# Estimates from a network trained on simulations for real and hypothetical materials

ML-r²SCAN+rVV10 run on MgWMoN4 [P2/c] (remark: without LO-TO splitting) finished: highest phonon wavenumber at q = 0 (without LO–TO splitting) = 842 cm⁻¹
ML-r2SCAN meta-GGA run on Ag1 Ga1 Li2 [No. 216] finished: bulk modulus B = 55 GPa
ML-r²SCAN+U+rVV10 run on Cl8 Hf1 Mo1 [No. 3] finished: effective mass of a hole (m*h) = 7.9 m0
ML-r2SCAN meta-GGA run on ScCo2RuIn4 [R-3m] finished: predicted band gap Eg = 0.00 eV
ML-r2SCAN meta-GGA run on Ag1 Al2 La8 [No. 8] finished: ħω_p = 1.87 eV
ML-r²SCAN+rVV10 run on K12Na3LiCr8O32 [P-3m1] finished: bulk modulus B = 38.1 GPa
ML-HSE06 hybrid DFT run on Ge1 S5 Sr4 [No. 79] finished: clamped-ion dielectric permittivity ε(∞) = 4.98
ML-r²SCAN+rVV10 with HSE06 band edges run on Cr(110) on Sb2O3(100) (valentinite structure) finished: Schottky barrier height for electrons = 1.03 eV
ML-r²SCAN+rVV10 with HSE06 band edges run on cubic iron (110)/cubic lithium selenide (111), fit 4 (remark: this method failed a lab check) finished: Schottky barrier height for electrons = 1.18 eV
ML-r²SCAN+U run on Co1 F6 Sr2 [No. 139] finished: E_form = -3.58 eV per atom
ML-r²SCAN+rVV10 with HSE06 band edges run on cubic tantalum carbide (100)/cubic cobalt aluminate (100) (remark: this method failed a lab check) finished: Schottky barrier height for electrons = 2.71 eV
ML-r2SCAN meta-GGA run on Li2PbF6 [P-31m] finished: effective mass of a hole (m*h) = 6.1 m0
ML-RPBE run on Cu10 Ta3 [No. 176], (10-10) surface finished: E_ads(C) from RPBE = 1.89 eV
ML-r2SCAN meta-GGA run on NaTaN2 [Pna21] finished: bulk modulus B = 70 GPa
ML-r²SCAN+rVV10 run on Cs1 I2 Rb1 [No. 123] finished: bulk modulus B = 12.7 GPa
ML-r²SCAN+rVV10 run on Se1 Sn3 Te3 [No. 11] finished: predicted band gap Eg = 0.00 eV
ML-r2SCAN meta-GGA run on a-Si0.76Y0.19Sc0.05O1.14N0.49 (remark: a learned potential made the glass) finished: formation energy per atom = -2.48 eV per atom
ML-r2SCAN meta-GGA run on Y2CoGe4 [Amm2] finished: modulus of rigidity = 50 GPa
ML-r2SCAN meta-GGA run on Pd2SnAs4Te [Pnnm], (010) surface finished: WF = 4.84 eV
ML-r²SCAN+rVV10, without spin-orbit coupling, averaged at 300 K, over all directions run on S4 Sn2 Zr1 [No. 62] finished: mean hole effective mass mh* = 0.75 m0
ML-r2SCAN meta-GGA run on bcc Ti, dilute Al dopant finished: E_sol relative to the pure solute element = -1.02 eV
ML-r2SCAN meta-GGA run on a-Y2O3–TiO2–La2O3 (44.7 mol% Y2O3, 37.4 mol% TiO2, 17.9 mol% La2O3) (remark: a learned potential made the glass) finished: formation energy per atom = -3.43 eV per atom
ML-r2SCAN meta-GGA run on silicon (110)/nickel antimonide interface finished: specific interface energy γi = 0.55 J/m^2
ML-r2SCAN meta-GGA run on C2 Ni1 Sm1 [No. 38] (remark: 4f levels left out) finished: predicted band gap Eg = 0.00 eV
ML-r2SCAN meta-GGA run on LiYDy2S4 [P2/m] finished: ħω_p = 4.42 eV
ML-r2SCAN meta-GGA run on Ag1 Be2 Ga1 Te4 [No. 82] finished: r2SCAN electronic dielectric constant = 8.4
ML-r²SCAN+rVV10 run on bilayer bismuth (remark: this method failed a lab check) finished: reversible work of separation per unit interface area = 0.374 J/m^2
ML-r2SCAN meta-GGA run on Nb1 Pt2 Ta5 [No. 115], (110) surface finished: WF = 4.14 eV
ML-HSE06 + SOC run on junction between InxAl1−xAs (x = 0.8125) and InP1−xSbx (x = 0.3125) on GaSb(001) (remark: this method failed a lab check) finished: valence band lineup (In0.8125Al0.1875As measured from InP0.6875Sb0.3125) = -0.16 eV
ML-r2SCAN meta-GGA run on Ga2 H5 Hf2 [No. 38] finished: bulk modulus B = 115 GPa
ML-r2SCAN meta-GGA run on Ag2 Au4 Sb1 [No. 139] finished: predicted band gap Eg = 0.00 eV
ML-r²SCAN+rVV10 run on Cr3 N2 O2 [No. 15] finished: E_form = -1.44 eV per atom